Every entry in this file is a machine-learned estimate of what the listed functional would return, not a calculated or measured result. Some random noise has been added.

Evaluating the best-site segregation energy (interface minus semiconductor interior) for the Pt_i defect in the interfacial region of NbIr3/Ge(001) (remark: an idealized interface) with estimated r2SCAN gives -0.8 eV.
The estimated r2SCAN functional places the best-site segregation energy for As on the Si sublattice at the interface of RhO2 (relaxed from COD 1538934) on SiGe(001) (remark: an idealized interface) at -0.86 eV.
For the Te_Si substitutional defect located at the Si(001)/Ti3Au boundary (remark: an idealized interface), we find the estimated r2SCAN interfacial dopant segregation energy to be -1.8 eV.
The segregation energy per dopant atom that estimated r2SCAN assigns to the amorphous Al2Ti2O7/Si(001) heterointerface hosting S at an interstitial site (remark: an idealized interface; a learned potential made the glass) is -3.3 eV.
Estimated r2SCAN interface segregation energy for the N_Si substitutional defect at the buried interface of amorphous Y2O3-covered Si(001) (remark: an idealized interface; a learned potential made the glass): -2.0 eV.
Method: estimated r2SCAN; property: energy of segregation (dopant at the optimal interface site minus dopant in the semiconductor); structure: the LaOs2/Si(111) heterointerface hosting the W_i defect (remark: an idealized interface); value: -1.4 eV.
At the estimated r2SCAN level, the interface segregation energy (lowest-energy interface site minus semiconductor bulk site) for a substitutional Ge atom at the buried interface of Mo3Ge (A15)-covered Si(111) (remark: an idealized interface) is about -0.05 eV.
[estimated r2SCAN] The interface segregation energy (referenced to the dopant inside the semiconductor, negative if the best interface site attracts it) for Zn on a host lattice site at the interface that SiGe(001) forms with amorphous Si0.6Ca0.4O1.16N0.29 (remark: an idealized interface; a learned potential made the glass) is -0.23 eV.
The estimated r2SCAN prediction for the segregation energy (negative when the best interface site is more stable than a site inside the semiconductor) of the LaSn3/SiGe(110) heterointerface hosting one Cu atom in an interstitial position (remark: an idealized interface) is -1.81 eV.
Estimated r2SCAN bulk-to-interface transfer energy (dopant energy at the best interface site minus that in the semiconductor) for a substitutional Zn atom at the boundary between Si(111) and a film of Sn (remark: an idealized interface): -1.23 eV.
What does estimated r2SCAN give for the segregation energy of one H atom in an interstitial position at the interface of Si(001) with an overlayer of ZrGe2 (C49) (remark: an idealized interface)? -1.2 eV.
Going by estimated r2SCAN, the segregation energy (minimum dopant energy over interface sites minus its energy within the semiconductor) for the amorphous Lu0.8Nb0.2O1.7/Ge(001) interface with C at an interstitial site (remark: an idealized interface; a learned potential made the glass) should be -1.6 eV.
If you need the segregation energy (dopant energy at the best interface site minus that inside the semiconductor) for an extra S atom between lattice sites at the plane of contact between Fe and Ge(110) (remark: an idealized interface), estimated r2SCAN gives -3.4 eV.
Next is an interstitial S atom where CoSi meets Ge(001) (remark: an idealized interface), where estimated r2SCAN puts the interface segregation energy at -2.37 eV.
We report the estimated r2SCAN segregation energy per atom (most stable interface position minus a position inside the semiconductor) for B substituting for Ge at the interface of LaSi2 on Ge(001) (remark: an idealized interface) as -0.74 eV.
The best-site segregation energy (interface minus semiconductor interior) for an interface between NiAl and Si(110) containing Mg on a host lattice site (remark: an idealized interface), according to estimated r2SCAN, is -3.2 eV.
The value we adopt for the estimated r2SCAN interfacial segregation energy of an interstitial Hf atom at the interface that Ge(001) forms with amorphous HfO2 (remark: an idealized interface; a learned potential made the glass) is -7.0 eV.
Modelling an extra F atom between lattice sites in the interfacial region of Sr (fcc)/SiGe(001) (remark: an idealized interface) with estimated r2SCAN, one finds that the interfacial segregation energy (energy at the preferred interface site, taking the semiconductor interior as zero) is -4.0 eV.
